Estimates for ideal, clean interfaces

crystal & functional & interfacial work of separation [J/m^2] \\
\hline
rhombohedral MnTiO$_{3}$(01-12)/orthorhombic FeP$_{2}$(010) & surrogate r2SCAN+rVV10 & 1.35 \\
Fm-3m CaS(100) on Cmcm InBr(010) & surrogate r2SCAN+rVV10 & 0.36 \\